Estimated by a model fitted to DFT

{"formula": "HfO2", "sg": "Pca21", "case": "Y on Hf's site next to interstitial O", "xc": "ML-predicted HSE06 hybrid DFT", "remark": "shallow levels aren't counted", "transition level below conduction band (-1/-3) [eV]": 3.63}
{"formula": "beta-Ga2O3", "case": "Ge–Cl defect pair (Ge_Ga–Cl_i)", "xc": "ML-HSE06 hybrid DFT", "remark": "shallow levels aren't counted", "transition level below conduction band (+1/0) [eV]": 1.12}